Estimated by a model fitted to DFT

compound, method, remark, work per unit area to separate the interface into two free surfaces [J/m²]
F-43m BAs(111)B on F-43m ZnTe(110), surrogate r2SCAN+rVV10, -, 0.6
tetragonal InGaAs2(112) [zincblende (110)] grown on tetragonal AlGaAs2(112) [zincblende (110)], surrogate r2SCAN+rVV10, -, 1.7
cubic CdTe(110) grown on cubic ZnS(110), surrogate r2SCAN+rVV10, -, 0.26
rhombohedral Bi2Te3(0001) grown on α-Cr2O3(0001), surrogate r2SCAN+rVV10, -, 0.45
orthorhombic AlGaN2(100) [wurtzite (11-20)] grown on cubic Rb2Se(111), surrogate r2SCAN+rVV10, -, 0.33
L12 NbRh3(100) grown on rhombohedral CaCN2(01-12), surrogate r2SCAN+rVV10, this method failed a lab check: work of separation, 1.26
hexagonal Sr(10-10) grown on tetragonal Sn(100), surrogate r2SCAN+rVV10, -, 1.59
cubic PmPo(100) grown on cubic CaF2(111), surrogate r2SCAN+rVV10, this method failed a lab check: work of separation, 0.42